Surrogate-model predictions

## MnGa (001) (P4/mmm)/CeO$_{2}$ (111) (Fm$\bar{3}$m) stack
estimated r2SCAN+rVV10 results
remark: this method failed a lab check: work of separation
work of separation: 2.25 J/m²

## ZrTe$_{2}$ (0001) (P$\bar{3}$m1)/HoRh (110) (Pm$\bar{3}$m) stack
estimated r2SCAN+rVV10 results
work of separation: 1.49 J/m²